{"compound": "amorphous Si53Cu47 oxide", "method": "ML-r2SCAN+rVV10", "remark": "a learned potential made the glass", "mass per unit volume [g/cm³]": 3.31}